Estimated by a model fitted to DFT

Task: estimate the ML-predicted r²SCAN+rVV10 result for P6/mmm CoSn(0001) on Pm-3m LuMg(100).
Answer: work of separation per unit area 3.54 J m-2

Task: estimate the ML-predicted r²SCAN+rVV10 result for the Ta2Si(101)/Mo3Si(100) interface.
Answer: work of separation per unit area 4.99 J m-2

Task: estimate the ML-predicted r²SCAN+rVV10 result for the Sc5Si3(10-10)/NiFe2O4(100) [spinel (110)] interface (remark: this method failed a lab check: work of separation).
Answer: work of separation per unit area 3.59 J m-2

Q: What does ML-predicted r²SCAN+rVV10 give for the Nb5Si3(110)/Ti(10-10) interface?
A: The work of separation per unit area is 5.06 J m-2.

Task: estimate the ML-predicted r²SCAN+rVV10 result for the Gd2BiO2(001)/Zr5Al3C(10-10) interface.
Answer: work of separation per unit area 2.52 J m-2

Task: estimate the ML-predicted r²SCAN+rVV10 result for the Bi2MgO6(110)/BAs(110) interface.
Answer: work of separation per unit area 3.01 J m-2

Q: What does ML-predicted r²SCAN+rVV10 give for the Mo(110)/rhombohedral Ga2O3(01-12) interface (remark: this method failed a lab check: work of separation)?
A: The work of separation per unit area is 2.61 J m-2.

Q: What does ML-predicted r²SCAN+rVV10 give for the NaTmS2(10-14)/AgGaS2(110) interface?
A: The work of separation per unit area is 0.67 J m-2.

Task: estimate the ML-predicted r²SCAN+rVV10 result for the VB2(10-11)/Rh(110) interface.
Answer: work of separation per unit area 4.44 J m-2

Q: What does ML-predicted r²SCAN+rVV10 give for the monoclinic Ga2O3(100)/Mg2PN3(100) interface?
A: The work of separation per unit area is 0.92 J m-2.

Task: estimate the ML-predicted r²SCAN+rVV10 result for the RuO2(110)/LuNiSb(110) interface (remark: this method failed a lab check: work of separation).
Answer: work of separation per unit area 2.72 J m-2

Q: What does ML-predicted r²SCAN+rVV10 give for the YIr2(110)/Cu3VSe4(100) interface (remark: this method failed a lab check: work of separation)?
A: The work of separation per unit area is 1.93 J m-2.